* I4/mmm Ba2HfS4(101) on F-43m ZnSe(110): ML-r2SCAN+rVV10 with HSE06 band edges conduction band discontinuity ΔEc (positive if higher in Ba2HfS4) -1.07 eV